Machine-learning estimates, not calculations

At the ML-estimated r2SCAN level, the 0 state of diffusing C interstitials in polar orthorhombic HfO2 shows a migration barrier of 1.28 eV. At the ML-HSE06 level, a complex of carbon replacing an oxygen atom and scandium in place of one aluminum atom in alpha-Al2O3 shows a binding energy (positive if they attract) (C_O(+1) + Sc_Al(0) → C_O–Sc_Al(+1)) of 0.42 eV. At the ML-estimated HSE06 level, a nickel atom at an interstitial site beside germanium replacing a silicon atom in 3C-SiC shows a binding energy of the +1 complex of 0.01 eV. At the ML-estimated HSE06 level, Si replacing a Zr atom paired with interstitial H in monoclinic ZrO2 in P21/c shows a neutral-state association energy of 1.09 eV.